| crystal | space group | system | functional | v_median of heat-carrying phonons [km s⁻¹] |
|---|---|---|---|---|
| Cu1 Se3 Tl1 Zr1 | Cmcm, No. 63 | T = 300 K | ML-r2SCAN | 1.68 |
| O9 Sr3 Te2 | P6_3/mmc, No. 194 | T = 300 K | ML-r2SCAN | 2.27 |
| Cr1 P1 Se2 Tl1 Y1 | Ama2, No. 40 | T = 300 K | ML-r2SCAN+rVV10 | 1.62 |
| Mo2 O5 P1 | C2/c, No. 15 | T = 300 K | ML-r2SCAN+U | 3.29 |
| Ge2 Mg6 Si1 | Immm, No. 71 | T = 300 K | ML-r2SCAN | 3.50 |
| N2 S1 Th2 | P-3m1, No. 164 | T = 300 K | ML-r2SCAN | 2.36 |
| Al1 Na1 O8 W2 | C2/c, No. 15 | T = 300 K | ML-r2SCAN | 1.98 |
| Bi3 Fe7 La1 O21 Sm3 | Pm, No. 6 | T = 300 K | ML-r2SCAN+U | 2.64 |
| Mg6 S8 Zr1 | Fm-3m, No. 225 | T = 300 K | ML-r2SCAN+U | 3.39 |
| GdTaMnO6 | R-3m | at 300 K | ML-r2SCAN | 2.83 |
| MnMo3Pd3Ru9O32 | P1 | at 300 K | ML-r2SCAN | 3.08 |
| Br1 Cl1 F2 Sr2 | P4mm, No. 99 | T = 300 K | ML-r2SCAN+rVV10 | 2.18 |